Estimates for ideal, clean interfaces

Task: estimate the estimated r²SCAN+rVV10 result for a fluorite CaF2(110)/orthorhombic InVO4(011) junction.
Answer: work of separation 0.54 J/m²